Surrogate-model predictions

The O_i defect with substitutional Mg on the Hf site as its nearest neighbour in monoclinic HfO2 in P21/c was studied in surrogate HSE06 (remark: shallow levels aren't counted), where its 0/-2 ionization level above the VBM equals 1.73 eV.
Within ML-HSE06, a nearest-neighbor pair of interstitial Ni and Al substituting for Si in 4H-SiC (remark: shallow levels aren't counted) is found to have a transition level above valence band (0/-1) of 1.7 eV.
Within estimated HSE06, the first-neighbour pair formed by Zr occupying one Hf site and the Hf interstitial in HfZrO4 in Pc (an ordered alloy) (remark: shallow levels aren't counted) is found to have a position of the -2/-3 level above the VBM of 5.44 eV.
A nearest-neighbor pair of an oxygen atom at an interstitial site and substitutional sodium on the silicon sublattice in alpha-quartz SiO2 in P3221 was studied in ML-predicted HSE06 (remark: shallow levels aren't counted), where its -1/-2 level relative to the VBM equals 3.94 eV.